A fitted model's guesses for known or invented materials (not first-principles results):

Crystal & Method & Φ$_{Bn}$ [eV] \\
\hline
Sn (100) on MgF$_2$ (110) & ML-r2SCAN+rVV10 with HSE06 band edges & 2.65 \\
Na (110) on Nb$_2$O$_5$ (110) & ML-r2SCAN+rVV10 with HSE06 band edges & 0.27 \\
Ba (110) on BaO-ended BaTiO$_3$ (001) & ML-r2SCAN+rVV10 with HSE06 band edges & 0.02 \\
Li (110) on CaF$_2$ (111) & ML-r2SCAN+rVV10 with HSE06 band edges & 1.76 \\
Pt(111) on B2O3(01−11) (trigonal boria structure) & ML-r2SCAN+rVV10 with HSE06 band edges & 4.28 \\
Ta(110) on WO3(001) (monoclinic tungsten trioxide structure) & ML-r2SCAN+rVV10 with HSE06 band edges & -0.04 \\
W (110) on BiOCl (001) & ML-r2SCAN+rVV10 with HSE06 band edges & -0.11 \\
Cd (0001) on YAlO$_3$ (100) & ML-r2SCAN+rVV10 with HSE06 band edges & 3.03 \\
NiAl (110) on MgO (110) & ML-r2SCAN+rVV10 with HSE06 band edges & 2.76 \\
Cu$_3$Au (111) on SnO$_2$ (110) & ML-r2SCAN+rVV10 with HSE06 band edges & -0.15 \\
TiAl (101) on LaInO$_3$ (100) & ML-r2SCAN+rVV10 with HSE06 band edges & 0.66 \\
TiN (001) on ScPO$_4$ (100) & ML-r2SCAN+rVV10 with HSE06 band edges & 1.16 \\
Ir (001) on Na$_2$O (110) & ML-r2SCAN+rVV10 with HSE06 band edges & 0.96 \\
Ba (110) on LiCl (001) & ML-r2SCAN+rVV10 with HSE06 band edges & 1.78 \\
Tl (0001) on CaWO$_4$ (001) & ML-r2SCAN+rVV10 with HSE06 band edges & 0.81 \\
Ru(0001) on YVO4(100) (zircon structure) & ML-r2SCAN+rVV10 with HSE06 band edges & 0.52 \\
Sb(0001) on ZrO2(101) (tetragonal zirconia structure) & ML-r2SCAN+rVV10 with HSE06 band edges & 1.91 \\
Nb (110) on Zr-ended SrZrO$_3$ (101) & ML-r2SCAN+rVV10 with HSE06 band edges & 1.36 \\
Ta(110) on MgSiN2(100) (β-NaFeO2 structure) & ML-r2SCAN+rVV10 with HSE06 band edges & 2.60 \\
RuAl (110) on HfSiO$_4$ (101) & ML-r2SCAN+rVV10 with HSE06 band edges & 3.52 \\
Sn (100) on Na$_2$O (111) & ML-r2SCAN+rVV10 with HSE06 band edges & 2.13 \\
Cu (001) on CaF$_2$ (110) & ML-r2SCAN+rVV10 with HSE06 band edges & 4.24 \\
Os (0001) on CaTiO$_3$ (100) & ML-r2SCAN+rVV10 with HSE06 band edges & 0.33 \\
Zn (0001) on bixbyite-type In$_2$O$_3$ (110) & ML-r2SCAN+rVV10 with HSE06 band edges & -0.18 \\